Machine-learning estimates, not calculations

[ML-predicted HSE06] sapphire (Al2O3), C_i-C_Al complex: binding energy for C_Al^• + C_i^• -> (C_Al-C_i)^•• (isolated defects minus complex) = 2.69 eV
[surrogate HSE06] hexagonal La2O3 [P-3m1], Mo on La's site next to Zr on La's site: binding energy for neutral pair from neutral constituents (isolated defects minus complex) = 0.84 eV